Values estimated by a neural network for materials that may not exist:

| Formula | Space group | Functional | Vibrational contribution to the free energy at 298 K [meV atom⁻¹] |
|---|---|---|---|
| Mo2TeSe3 | P3m1 | ML-r2SCAN+rVV10 | -10 |
| orthorhombic Sr3Ga2N4 | P2_12_12_1, No. 19 | ML-r2SCAN | 16 |
| cubic ThGa3 | Pm-3m, No. 221 | ML-r2SCAN | -50 |
| Ra2MgTeO6 | Fm-3m | ML-r2SCAN | 25 |